{"formula": "largely disordered WNi in contact with a-HfO2, with 2 O/nm² at the interface", "xc": "ML-r2SCAN", "remark": "a learned potential made the glass", "unrelaxed work of adhesion [J/m^2]": 3.07}
{"formula": "IrNb on amorphous Al2O3", "xc": "ML-r2SCAN", "remark": "a learned potential made the glass", "unrelaxed work of adhesion [J/m^2]": 2.74}
{"formula": "Os3Ni in contact with a-HfO2", "xc": "ML-r2SCAN", "remark": "a learned potential made the glass", "unrelaxed work of adhesion [J/m^2]": 2.16}
{"formula": "Ti3Ca on amorphous ZrO2", "xc": "ML-r2SCAN", "remark": "a learned potential made the glass", "unrelaxed work of adhesion [J/m^2]": 3.72}
{"formula": "crystalline Mo3TaN4 in contact with a-HfSiO4, with 7 O/nm² at the interface", "xc": "ML-r2SCAN", "remark": "a learned potential made the glass", "unrelaxed work of adhesion [J/m^2]": 2.30}
{"formula": "largely disordered AuHf in contact with a-HfO2", "xc": "ML-r2SCAN", "remark": "a learned potential made the glass", "unrelaxed work of adhesion [J/m^2]": 3.76}
{"formula": "Al3Ti on amorphous SiO2", "xc": "ML-r2SCAN", "remark": "a learned potential made the glass", "unrelaxed work of adhesion [J/m^2]": 0.80}
{"formula": "Pb3Ta in contact with a-SiO2", "xc": "ML-r2SCAN", "remark": "a learned potential made the glass", "unrelaxed work of adhesion [J/m^2]": 0.04}
{"formula": "crystalline Ti3Mg on amorphous HfO2", "xc": "ML-r2SCAN", "remark": "a learned potential made the glass", "unrelaxed work of adhesion [J/m^2]": 3.86}
{"formula": "CrSc on amorphous ZrO2", "xc": "ML-r2SCAN", "remark": "a learned potential made the glass", "unrelaxed work of adhesion [J/m^2]": 4.48}
{"formula": "Ir3Cu in contact with a-SiO2", "xc": "ML-r2SCAN", "remark": "a learned potential made the glass", "unrelaxed work of adhesion [J/m^2]": 0.64}
{"formula": "BeZr in contact with a-HfO2", "xc": "ML-r2SCAN", "remark": "a learned potential made the glass", "unrelaxed work of adhesion [J/m^2]": 3.64}
{"formula": "crystalline PtW in contact with a-SiO2", "xc": "ML-r2SCAN", "remark": "a learned potential made the glass", "unrelaxed work of adhesion [J/m^2]": 1.29}
{"formula": "largely disordered BeZr in contact with a-ZrO2", "xc": "ML-r2SCAN", "remark": "a learned potential made the glass", "unrelaxed work of adhesion [J/m^2]": 4.33}
{"formula": "BeY in contact with a-Al2O3", "xc": "ML-r2SCAN", "remark": "a learned potential made the glass", "unrelaxed work of adhesion [J/m^2]": 3.46}
{"formula": "crystalline HfTi in contact with a-HfSiO4", "xc": "ML-r2SCAN", "remark": "a learned potential made the glass", "unrelaxed work of adhesion [J/m^2]": 3.40}
{"formula": "Sn3Mo in contact with a-ZrO2", "xc": "ML-r2SCAN", "remark": "a learned potential made the glass", "unrelaxed work of adhesion [J/m^2]": 0.50}
{"formula": "crystalline Al3Ta on amorphous Al2O3 with 4.5 O/nm² between them", "xc": "ML-r2SCAN", "remark": "a learned potential made the glass", "unrelaxed work of adhesion [J/m^2]": 1.99}
{"formula": "crystalline Ag3Re in contact with a-Al2O3", "xc": "ML-r2SCAN", "remark": "a learned potential made the glass", "unrelaxed work of adhesion [J/m^2]": 0.79}
{"formula": "CaIr on amorphous SiO2", "xc": "ML-r2SCAN", "remark": "a learned potential made the glass", "unrelaxed work of adhesion [J/m^2]": 1.94}
{"formula": "SnRh in contact with a-HfO2", "xc": "ML-r2SCAN", "remark": "a learned potential made the glass", "unrelaxed work of adhesion [J/m^2]": 0.51}
{"formula": "V3Os on amorphous HfO2 with 2 O/nm² between them", "xc": "ML-r2SCAN", "remark": "a learned potential made the glass", "unrelaxed work of adhesion [J/m^2]": 3.47}
{"formula": "crystalline Zr3V in contact with a-HfO2, with 7 O/nm² at the interface", "xc": "ML-r2SCAN", "remark": "a learned potential made the glass", "unrelaxed work of adhesion [J/m^2]": 3.19}
{"formula": "Ta3Ag in contact with a-ZrO2", "xc": "ML-r2SCAN", "remark": "a learned potential made the glass", "unrelaxed work of adhesion [J/m^2]": 2.04}
{"formula": "SnTi on amorphous Al2O3", "xc": "ML-r2SCAN", "remark": "a learned potential made the glass", "unrelaxed work of adhesion [J/m^2]": 0.80}
{"formula": "NiSc in contact with a-HfO2, with 2 O/nm² at the interface", "xc": "ML-r2SCAN", "remark": "a learned potential made the glass", "unrelaxed work of adhesion [J/m^2]": 3.80}
{"formula": "crystalline Ti3Mo on amorphous HfO2", "xc": "ML-r2SCAN", "remark": "a learned potential made the glass", "unrelaxed work of adhesion [J/m^2]": 4.04}
{"formula": "largely disordered Tc3Zr in contact with a-Al2O3", "xc": "ML-r2SCAN", "remark": "a learned potential made the glass", "unrelaxed work of adhesion [J/m^2]": 3.34}
{"formula": "BaLa in contact with a-Al2O3, with 7 O/nm² at the interface", "xc": "ML-r2SCAN", "remark": "a learned potential made the glass", "unrelaxed work of adhesion [J/m^2]": 2.46}
{"formula": "Ti3Al on amorphous HfO2 with 4.5 O/nm² between them", "xc": "ML-r2SCAN", "remark": "a learned potential made the glass", "unrelaxed work of adhesion [J/m^2]": 3.67}
{"formula": "crystalline NbRu in contact with a-SiO2", "xc": "ML-r2SCAN", "remark": "a learned potential made the glass", "unrelaxed work of adhesion [J/m^2]": 2.13}
{"formula": "ZrFe in contact with a-ZrO2", "xc": "ML-r2SCAN", "remark": "a learned potential made the glass", "unrelaxed work of adhesion [J/m^2]": 3.72}